Crystal, Functional, Remark, Result
BaSnO3/Ba0.5Sr0.5ZrO3 on NdScO3(001), an ML model of a dielectric-dependent hybrid+SOC, this method failed a lab check, ΔE_c (Ba0.5Sr0.5ZrO3 relative to BaSnO3) 2.20 eV
Sr0.5Pb0.5SnO3/KTaO3 on SrTiO3(001), an ML model of a dielectric-dependent hybrid+SOC, this method failed a lab check, ΔE_c (KTaO3 relative to Sr0.5Pb0.5SnO3) -0.43 eV
"junction between LaYO3 and BaGe0.5Sn0.5O3, pseudomorphic on PbZr0.75Sn0.25O3(001)", an ML model of a dielectric-dependent hybrid+SOC, this method failed a lab check, ΔE_c (BaSn0.5Ge0.5O3 relative to LaYO3) -4.04 eV
"junction between β-AlGaO3 and β-In0.25Al0.75GaO3, pseudomorphic on β-Al0.25Ga1.75O3(001)", an ML model of a dielectric-dependent hybrid+SOC, this method failed a lab check, ΔE_c (β-Al0.75In0.25GaO3 relative to β-AlGaO3) -0.50 eV
β-Ga2O3/β-Al1.5Ga0.5O3 on β-Al0.5In0.5GaO3(−201), an ML model of a dielectric-dependent hybrid+SOC, this method failed a lab check, ΔE_c (β-Al1.5Ga0.5O3 relative to β-Ga2O3) 1.16 eV
"junction between SrGeO3 and BiGaO3, pseudomorphic on LaAlO3(001)", an ML model of a dielectric-dependent hybrid+SOC, this method failed a lab check, ΔE_c (BiGaO3 relative to SrGeO3) 1.93 eV
YAl0.25In0.75O3/CaSnO3 on PrScO3(001), an ML model of a dielectric-dependent hybrid+SOC, this method failed a lab check, ΔE_c (CaSnO3 relative to YAl0.25In0.75O3) -1.36 eV
"junction between KTaO3 and BaTi0.5Zr0.5O3, pseudomorphic on PbZr0.75Ti0.25O3(001)", an ML model of a dielectric-dependent hybrid+SOC, this method failed a lab check, ΔE_c (BaZr0.5Ti0.5O3 relative to KTaO3) 0.39 eV
"junction between β-AlGaO3 and β-In0.5Al0.5GaO3, pseudomorphic on β-Ga2O3(−201)", an ML model of a dielectric-dependent hybrid+SOC, this method failed a lab check, ΔE_c (β-Al0.5In0.5GaO3 relative to β-AlGaO3) -0.74 eV
"junction between β-Ga0.5Al1.5O3 and β-Al0.25In0.5Ga1.25O3, pseudomorphic on β-Al0.25Ga1.75O3(010)", an ML model of a dielectric-dependent hybrid+SOC, this method failed a lab check, ΔE_c (β-Al0.25In0.5Ga1.25O3 relative to β-Al1.5Ga0.5O3) -1.83 eV
"junction between β-AlGaO3 and β-In0.25Al0.75GaO3, pseudomorphic on β-Al0.25In0.25Ga1.5O3(010)", an ML model of a dielectric-dependent hybrid+SOC, this method failed a lab check, ΔE_c (β-Al0.75In0.25GaO3 relative to β-AlGaO3) -0.53 eV
"junction between β-Ga0.75Al1.25O3 and β-Ga1.25Al0.75O3, pseudomorphic on β-Al0.5Ga1.5O3(001)", an ML model of a dielectric-dependent hybrid+SOC, this method failed a lab check, ΔE_c (β-Al0.75Ga1.25O3 relative to β-Al1.25Ga0.75O3) -0.49 eV
K0.5Ag0.5NbO3/YInO3 on LaInO3(001), an ML model of a dielectric-dependent hybrid+SOC, this method failed a lab check, ΔE_c (YInO3 relative to K0.5Ag0.5NbO3) 1.66 eV
"junction between Sr0.5Pb0.5Zr0.75Ti0.25O3 and Y0.5La0.5ScO3, pseudomorphic on SrSnO3(001)", an ML model of a dielectric-dependent hybrid+SOC, this method failed a lab check, ΔE_c (La0.5Y0.5ScO3 relative to Sr0.5Pb0.5Zr0.75Ti0.25O3) 1.89 eV
"junction between β-In0.5Al0.5GaO3 and β-Ga1.5Al0.5O3, pseudomorphic on β-Al1.25In0.25Ga0.5O3(010)", an ML model of a dielectric-dependent hybrid+SOC, this method failed a lab check, ΔE_c (β-Al0.5Ga1.5O3 relative to β-Al0.5In0.5GaO3) 0.66 eV
K0.5Ag0.5TaO3/Y0.5Bi0.5ScO3 on Ba0.5Pb0.5ZrO3(001), an ML model of a dielectric-dependent hybrid+SOC, this method failed a lab check, ΔE_c (Y0.5Bi0.5ScO3 relative to K0.5Ag0.5TaO3) 0.99 eV
KTa0.75Sb0.25O3/KNbO3 on BaTi0.5Ge0.5O3(001), an ML model of a dielectric-dependent hybrid+SOC, this method failed a lab check, ΔE_c (KNbO3 relative to KTa0.75Sb0.25O3) -0.87 eV
KTa0.5Nb0.5O3/BaSnO3 on CaHfO3(001), an ML model of a dielectric-dependent hybrid+SOC, this method failed a lab check, ΔE_c (BaSnO3 relative to KTa0.5Nb0.5O3) -0.18 eV
"junction between β-Al0.5In0.25Ga1.25O3 and β-In0.25Al0.75GaO3, pseudomorphic on β-Al0.25Ga1.75O3(010)", an ML model of a dielectric-dependent hybrid+SOC, this method failed a lab check, ΔE_c (β-Al0.75In0.25GaO3 relative to β-Al0.5In0.25Ga1.25O3) 0.30 eV
"junction between Pb0.5Ca0.5GeO3 and PbTi0.25Hf0.75O3, pseudomorphic on LSAT(001)", an ML model of a dielectric-dependent hybrid+SOC, this method failed a lab check, ΔE_c (PbHf0.75Ti0.25O3 relative to Ca0.5Pb0.5GeO3) 1.42 eV
"junction between PbSnO3 and LaInO3, pseudomorphic on BiInO3(001)", an ML model of a dielectric-dependent hybrid+SOC, this method failed a lab check, ΔE_c (LaInO3 relative to PbSnO3) 1.36 eV
"junction between β-Ga0.5Al1.5O3 and β-AlGa0.5In0.5O3, pseudomorphic on β-Ga2O3(010)", an ML model of a dielectric-dependent hybrid+SOC, this method failed a lab check, ΔE_c (β-AlIn0.5Ga0.5O3 relative to β-Al1.5Ga0.5O3) -1.44 eV
"junction between LaGaO3 and LaScO3, pseudomorphic on BaHf0.75Ti0.25O3(001)", an ML model of a dielectric-dependent hybrid+SOC, this method failed a lab check, ΔE_c (LaScO3 relative to LaGaO3) 0.92 eV
Ca0.5Pb0.5ZrO3/KTaO3 on LaScO3(001), an ML model of a dielectric-dependent hybrid+SOC, this method failed a lab check, ΔE_c (KTaO3 relative to Ca0.5Pb0.5ZrO3) -1.67 eV